A fitted model's guesses for possibly hypothetical materials

Task: estimate the ML-HSE result for CoTeO4 [P21/c, monoclinic].
Answer: estimated band gap 2.03 eV

Q: What does ML-HSE give for KRa2Ti2IO10 [Immm, orthorhombic]?
A: The estimated band gap is 3.33 eV.

Q: What does ML-QSGW give for SrBiTaO6 [P312, trigonal]?
A: The estimated band gap is 4.88 eV.

Task: estimate the ML-HSE result for Cs2ZnNiPt2Pb2F21 [P-1].
Answer: estimated band gap 1.05 eV

Task: estimate the ML-HSE06+D3 result for Cs2LiAlAs2 [Pmma, orthorhombic].
Answer: estimated band gap 1.46 eV

Q: What does ML-HSE give for Ag2BeSiO4 [Pca21, orthorhombic]?
A: The estimated band gap is 2.55 eV.

Task: estimate the ML-HSE result for I14H15Cl2NS [P-1].
Answer: estimated band gap 1.93 eV

Task: estimate the ML-HSE result for TiAg8Zn2 [C2/m].
Answer: estimated band gap 0.00 eV

Q: What does ML-HSE give for ZnCd2InSe4 [I-4]?
A: The estimated band gap is 0.00 eV.

Task: estimate the ML-HSE result for Ni2CrSe4 [Imma, orthorhombic].
Answer: estimated band gap 0.00 eV

Task: estimate the ML-HSE result for Rb2OsBr5F [I4mm, tetragonal].
Answer: estimated band gap 1.74 eV

Q: What does ML-G0W0 with spin-orbit coupling give for CoFe5Te3O18 [P321, trigonal]?
A: The estimated band gap is 2.64 eV.

Q: What does ML-HSE give for BaHg2P2 [Fddd, orthorhombic]?
A: The estimated band gap is 0.57 eV.

Task: estimate the ML-HSE result for InSbTe [P213, cubic].
Answer: estimated band gap 0.44 eV

Q: What does ML-HSE give for SrZr2F10 [C2/c]?
A: The estimated band gap is 8.25 eV.

Q: What does ML-HSE give for LaIn3Sb4O16 [Im-3m]?
A: The estimated band gap is 2.70 eV.

Task: estimate the ML-HSE result for LiBTeO5 [Cc].
Answer: estimated band gap 4.15 eV

Q: What does ML-HSE give for Na3ScV2O8 [P21/c, monoclinic]?
A: The estimated band gap is 4.92 eV.

Task: estimate the ML-HSE result for Ga2S3 [Cmc21].
Answer: estimated band gap 3.07 eV

Q: What does ML-HSE give for Al2W3O12 [P-1]?
A: The estimated band gap is 5.33 eV.

Q: What does ML-HSE give for Rb3LiU3B6Mo3S20 [R-3m, rhombohedral]?
A: The estimated band gap is 2.07 eV.

Task: estimate the ML-HSE result for AgTa2F11 [Ibam, orthorhombic].
Answer: estimated band gap 4.93 eV

Q: What does ML-HSE give for AlRhSe3 [R3m, rhombohedral]?
A: The estimated band gap is 1.56 eV.

Task: estimate the ML-HSE06 with spin-orbit coupling result for MgRh2Se4 [Fddd].
Answer: estimated band gap 1.04 eV

Task: estimate the ML-HSE result for RbLu3F10 [Pmma, orthorhombic].
Answer: estimated band gap 8.92 eV

Q: What does ML-HSE give for CsAuI2Br2 [P21/c, monoclinic]?
A: The estimated band gap is 1.62 eV.

Task: estimate the ML-HSE result for Y3Cu3GePd2 [P4/nmm, tetragonal].
Answer: estimated band gap 0.00 eV

Q: What does ML-HSE give for Pu6Si2O11 [R-3m, rhombohedral]?
A: The estimated band gap is 0.78 eV.

Task: estimate the ML-HSE result for CrSi2V2S8 [Imm2, orthorhombic].
Answer: estimated band gap 1.23 eV

Task: estimate the ML-HSE result for Na2Er2Ga2TeO10 [P21/c] (remark: 4f levels left out).
Answer: estimated band gap 4.43 eV

Task: estimate the ML-HSE result for MgSiAs2 [C222].
Answer: estimated band gap 1.72 eV

Q: What does ML-G0W0 with spin-orbit coupling give for Na3NbS4 [Fdd2, orthorhombic]?
A: The estimated band gap is 3.90 eV.